# Output of a DFT surrogate for materials that may not exist (not simulated directly)

According to ML-r2SCAN+rVV10, P6_3/mmc Pt2B(0001) on Pa-3 PtP2(100) (remark: this method failed a lab check) has a work of separation of 3.14 J m-2.